Estimates, from a fitted model

Columns: ML-estimated Young modulus [GPa]; ML-estimated volume per atom [Å³ per atom]; ML-estimated room-temperature thermal conductivity [W m⁻¹ K⁻¹]; ML-estimated shear modulus μ [GPa]; ML-estimated formation enthalpy [eV/atom]
EuAu1.9Ni0.1Sn2 | 59 24 19.4 21 -0.56
Ba0.92Ni4Sb3.14Sn8.86 (Im-3) | 106 23 18.5 41 -0.33
Ta2V3C4N | 447 10.0 20.8 190 -0.71
GaOsGe2 | 187 16.1 6.1 74 -0.20
HTiN (R3m) | 234 8.5 18.9 90 -1.1
LiLa3Te2Cl6 | 48.5 27 0.96 19 -2.4
V0.216Ta0.11Nb0.024Ti0.65C | 467 10.3 19.8 200 -0.9
Ti3AlCP | 275 13.7 19.8 110 -1.0